# A fitted model's guesses for real and hypothetical materials

formula; space group; case; theory; remark; result
amorphous Mg–Sr–Si–O (20.1 at.% Mg, 16.9 at.% Sr, 8.7 at.% Si and 54.3 at.% O); -; -; an ML model of a learned potential; -; density 3.58 g/cm³
ZnIrSbO₆; P4₂nm, tetragonal; -; ML-hybrid DFT (HSE06); -; high-frequency dielectric constant 6.25
alpha-MoB; -; (114)-oriented surface; ML-DFT (PBEsol); -; work function 4.73 eV
Ba₆CaCl₆F₈; R3̄, rhombohedral; -; ML-DFT (r2SCAN); -; orientation-averaged linear expansion coefficient α(300 K) 21.5 10⁻⁶/K
C₁₇H₁₆N₂O₄S; P1̄, triclinic; -; ML-r²SCAN+rVV10; -; incompressibility 13.5 GPa
Na₅V₃O₁₀; C2/c, monoclinic; -; ML-DFT (r2SCAN); -; heat of formation -2.45 eV per atom
Cs₂Ca₉Si₂Sn₆As₈; P1, triclinic; Snᵢ defect, defect formation energy minimized over growth conditions; ML-r²SCAN with HSE06 band edges; further charges may be stable; E_form (EF at midgap) 1.44 eV
MgCo₂O₄; Pnma, orthorhombic; -; ML-DFT (r2SCAN); -; effective mass of electrons 1.68 m_e
TeO3; R3c; -; an ML model of an optimally tuned hybrid with spin-orbit coupling; -; estimated E_gap 3.40 eV
amorphous Si–Ba–Zr–O (19.3 at.% Si, 9.1 at.% Ba, 8 at.% Zr and 63.6 at.% O); -; -; ML-r²SCAN+rVV10; a learned potential made the glass; E_form -3.25 eV per atom
PbPt35S36; Pmm2; at 300 K; ML-r²SCAN+rVV10; -; lattice thermal conductivity κ_pure of isotopically pure material 20.1 W m-1 K-1
Y₂O₂Te; I4/mmm, tetragonal; P_O defect; ML-r²SCAN with HSE06 band edges; further charges may be stable; trap level Et − Ev (1+/0) 0.33 eV
C₅H₈Cu₂N₄; Pna2₁, orthorhombic; -; ML-r²SCAN and r²SCAN+rVV10; -; static dielectric constant ε0 4.28
PrTmBeSb₄; P3m1, trigonal; (011̄3)-oriented surface; an ML model of the study of adsorption in HSE06+D4 (starting from r²SCAN's structures); -; HCOO adsorption energy (HSE06+D4) -2.88 eV
amorphous La71Sr16Zr13 oxide; -; -; ML-r²SCAN+rVV10; a learned potential made the glass; density 5.83 g/cm³
Ti₃Si₁₃Mo₃Ir₂; P6̄, hexagonal; -; ML-DFT (r2SCAN); -; shear modulus μ 133 GPa
TlEuAsSe₃; P2₁/c, monoclinic; (100)-oriented surface; ML-r²SCAN+rVV10; -; VBM depth below vacuum 3.42 eV
GaTaO₄; P2₁2₁2₁, orthorhombic; -; ML-DFT (r2SCAN); without LO-TO splitting; top zone-centre optical mode 885 cm-1
amorphous B47Al28Si16Ge9 oxide; -; -; ML-r²SCAN with HSE06's shift; "a learned potential made the glass; this method failed a lab check"; estimated Tauc band gap 6.06 eV
KLi₂Ag₂Br₅; C2/m, monoclinic; -; ML-r²SCAN+rVV10; -; estimated E_gap 2.67 eV
Mg₆Ir₅Cu; Cmmm, orthorhombic; (041)-oriented surface; ML-DFT (r2SCAN); -; work function 3.95 eV
Sr₆Mg₄Sn₉Sb₉; Immm, orthorhombic; (011)-oriented surface; ML-DFT (r2SCAN); -; surface energy σ 0.43 J/m^2
Ca₃P₂; P1, triclinic; -; ML-r²SCAN+rVV10; without LO-TO splitting; top zone-centre optical mode 307 cm-1
Rb₂Y₆PbW₃O₂₁; R3̄m, rhombohedral; -; ML-hybrid DFT (HSE06); -; estimated E_gap 3.62 eV